Predictions of a model fitted to DFT for materials that may not exist (not calculations)

crystal  symmetry  theory  result
KTlBr4  I41/a  ML-r²SCAN  electronic permittivity by r2SCAN 3.59
Zn3(BO3)F3  P6_3/m  ML-r²SCAN  electronic permittivity by r2SCAN 2.82
Ti3Sn3Ge2S12  Pm  ML-r²SCAN and r²SCAN+rVV10  electronic permittivity 11.0
Fr2SiF6  Fm-3m  ML-HSE06  electronic permittivity 2.04
K2CdThS4  P2/m  ML-HSE06  electronic permittivity 4.64
yttrium tantalate  C2/c  ML-r²SCAN  electronic permittivity by r2SCAN 4.31
SrCaMgSbAs  Cmc21  ML-r²SCAN and r²SCAN+rVV10  electronic permittivity 8.3
Ca2Al(SSr4)2ClF2·4H2O  I4/m  ML-r²SCAN  electronic permittivity 3.56